Values estimated by a neural network for possibly hypothetical materials

Formula & Space group & Case & Theory & Remark & Result \\
\hline
Cd$_3$(AsO$_4$)$_2$ (cadmium arsenate) & P2$_1$/c & lithium substituting for cadmium (Li$_\text{Cd}$) & ML-hybrid DFT (HSE06) & further charges may be stable & transition level ε(0/−) measured from the VBM 0.68 eV \\
C$_{14}$N$_4$Cl$_4$F$_6$ & P$\bar{1}$ & - & ML-r2SCAN+rVV10 & - & G-modulus 6.1 GPa \\